# A fitted model's guesses for materials that may not exist (not simulated directly)

Compound  Method  Remark  Interface separation energy [J/m^2]
trigonal Ta₂C (0001)/trigonal MgBr₂ (0001) junction  ML-r2SCAN+rVV10  this method failed a lab check  0.31
orthorhombic InS (010)/tetragonal BaCu₂O₂ (112) junction  ML-r2SCAN+rVV10  this method failed a lab check  1.14
cubic Ir (111)/trigonal IrGe₄ (0001) junction  ML-r2SCAN+rVV10  this method failed a lab check  3.76
hexagonal NbB₂ (0001)/cubic HfW₂ (100) junction  ML-r2SCAN+rVV10  this method failed a lab check  6.18
tetragonal Sr₂Nb₅O₉ (001)/trigonal SnS₂ (0001) junction  ML-r2SCAN+rVV10  this method failed a lab check  1.35
Fm-3m InTe(110) on P21/c TlAsS2(001)  ML-r2SCAN+rVV10  this method failed a lab check  0.36
tetragonal SrMoO₄ (001)/monoclinic GdNbO₄ (010) junction  ML-r2SCAN+rVV10  this method failed a lab check  1.47
tetragonal MnIr (112)/D03-ordered Fe₃Al (110) junction  ML-r2SCAN+rVV10  this method failed a lab check  4.50
Fm-3m HfN(100) on P21/c Ba3P14(10-1)  ML-r2SCAN+rVV10  this method failed a lab check  1.05
trigonal Nd₂O₂Se (0001)/trigonal MgAl₂C₂ (0001) junction  ML-r2SCAN+rVV10  this method failed a lab check  1.22
Fm-3m BaS(100) on F-43m SiC(100)  ML-r2SCAN+rVV10  this method failed a lab check  1.81
rhombohedral InSe (0001)/orthorhombic Y₃Ge₄ (001) junction  ML-r2SCAN+rVV10  this method failed a lab check  0.89
tetragonal SnF₄ (001)/rhombohedral Ni₃Se₂ (10-11) junction  ML-r2SCAN+rVV10  this method failed a lab check  0.38
tetragonal Rb₂CaH₄ (001)/BeGeN₂ (120) (Pna2₁) junction  ML-r2SCAN+rVV10  this method failed a lab check  1.09
cubic BeS (110)/fcc Cu (111) junction, fit 3  ML-r2SCAN+rVV10  this method failed a lab check  1.10
orthorhombic InGaN₂ (100) [wurtzite (11-20)]/monoclinic Ba₂Bi₂O₅ (100) junction  ML-r2SCAN+rVV10  this method failed a lab check  1.21
orthorhombic Mo₂C (101)/monoclinic La₂SiO₅ (010) junction  ML-r2SCAN+rVV10  this method failed a lab check  1.53
B1 NaI (100)/tetragonal SnO₂ (110) junction  ML-r2SCAN+rVV10  this method failed a lab check  0.63
hexagonal TaS₂ (0001)/rhombohedral RbErS₂ (0001) junction  ML-r2SCAN+rVV10  this method failed a lab check  0.55
Pm-3m TmIn3(100) on P42/mnm V8N(100)  ML-r2SCAN+rVV10  this method failed a lab check  3.21
t-ZrO₂ (100)/tetragonal CsN₃ (110) junction  ML-r2SCAN+rVV10  this method failed a lab check  0.61
Im-3m Cr(111) on P63/m Ca5P3O12F(11-20)  ML-r2SCAN+rVV10  this method failed a lab check  1.03
face-centered cubic Pt (110)/NaCl-type LiH (100) junction  ML-r2SCAN+rVV10  this method failed a lab check  2.29
monoclinic TaON (111)/orthorhombic SrGa₂Te₄ (010) junction  ML-r2SCAN+rVV10  this method failed a lab check  0.45